Machine-learning estimates, not calculations

Crystal & Symmetry & System & Theory & Remark & Transition level ε(0/1-) measured down from the CBM [eV] \\
\hline
α-quartz SiO2 & P3221 & Sn on Si's site next to a vacancy of Si & ML-HSE06 & shallow levels aren't counted & 4.59 \\